Task: estimate the ML-r2SCAN+rVV10 result for the TiTe2–ML PtTe2 interface.
Answer: unrelaxed work of separation 0.3 J/m²